In place of calculations or measurements, all entries below give a machine-learned model's estimate of what the named method would yield. Some random noise has been added.

The surrogate HSE06 result for the E$_{bind}$ (neutral pair from neutral constituents, > 0 is attractive) of the complex formed by a Zn interstitial defect and a B substitutional on Ga in zincblende GaSb is 0.3 eV.
The entry for H on O's site next to Zn on Zr's site in ZrSiO4 (I41/amd) records the surrogate HSE06 binding energy (positive if they attract) (between neutral defects) as 2.8 eV.
Question: For the (In$_\text{Si}$–La$_\text{Si}$) defect complex in zinc-blende Si$_{0.5}$Ge$_{0.5}$ (F-43m, No. 216, atomically ordered alloy), what is the association energy for neutral defects (energy released on pairing) in surrogate HSE06? Answer: about 0.4 eV.
Question: For the iridium(111)/strontium orthotitanate (001) (K2NiF4 structure) interface after the addition of 8.7e14 atoms/cm² of sulfur (remark: this method failed a lab check: a work of adhesion's change between two substrates), what is the interfacial work of separation in surrogate r²SCAN+rVV10? Answer: 0.84 J/m².
For the cobalt interstitial located at the silicon(110)/Er3Si5 boundary (remark: an idealized interface), the surrogate r2SCAN interface segregation energy (lowest-energy interface site minus semiconductor bulk site) is about -2.01 eV.
Property: impurity-modified work of separation; system: silver(001) in contact with alumina(0001) (corundum structure) across an interface containing hydrogen at 7.2 atoms per nm² (remark: not checked against measurements); surrogate r2SCAN value: 0.29 J/m².
Question: For magnesium on the Si sublattice at the interface of YRh (relaxed from COD 2310893) on silicon(001) (remark: an idealized interface), what is the interface segregation energy (referenced to the dopant inside the semiconductor, negative if the best interface site attracts it) in surrogate r2SCAN? Answer: -3.52 eV.
In this work, the work of separation (relaxed separated slabs minus the joined interface, per unit area, with the impurity on its preferred side) for a layer of molybdenum(110) on a substrate of ditungsten carbide (111) (ζ-Fe2N structure) with a sheet density of 4.1e14 chromium atoms per cm² sandwiched between them (remark: this method has passed no lab check, and failed one on pairs that react) at the surrogate r²SCAN+rVV10 level is about 4.90 J/m².
The interfacial segregation energy obtained with surrogate r2SCAN for an interstitial platinum atom sitting between the La4Rh3 film and the silicon(111) surface (remark: an idealized interface) is -2.3 eV.
The surrogate r2SCAN data give the segregation energy (negative when the best interface site is more stable than a site inside the semiconductor) for bismuth on germanium(111) with the B_Ge substitutional defect at the interface (remark: an idealized interface) as about -0.3 eV.
In surrogate r²SCAN+rVV10, the work of separation (relaxed separated slabs minus the joined interface, per unit area, with the impurity on its preferred side) associated with the calcium(111)/scandium diboride (10-11) (aluminium diboride structure) stack with fluorine at a dose of 3.2e14 cm^-2 between the layers (remark: this method has passed no lab check, and failed one on pairs that react) is 1.8 J/m².
Note on the (Ga$_{\mathrm{Ge}}$ + Ga$_{\mathrm{Ge}}$) complex in α-Ge: pair binding energy (neutral defects, > 0 is attractive) with surrogate HSE06 is 0.2 eV.
This section concerns C on Si's site next to interstitial Ni in zinc-blende SiGe (F-43m, an ordered alloy), whose binding energy of the complex (positive = bound) for neutral pair from neutral constituents in surrogate HSE06 is 0.24 eV.
The binding energy of the complex (energy cost of separating the pair) for neutral defects that surrogate HSE06 assigns to a Cu interstitial defect adjacent to Ni incorporated on the Si sublattice (Cu(i)–Ni(Si)) in 4H-carborundum is about 3.1 eV.
We report the surrogate r²SCAN+rVV10 relaxed separation work (lower of the values for leaving the impurity on the film or on the substrate) for the scandium(0001)/TaN-terminated tantalum nitride (0001) (ε-TaN structure) boundary decorated with 11.4 atoms/nm² of boron (remark: this method has passed no lab check, and failed one on pairs that react) as 3.56 J/m².
The table lists the surrogate HSE06 total binding energy for a cluster of three C and one Be substituted next to a vacancy in α-Ge (remark: all defects neutral) as 1.1 eV.
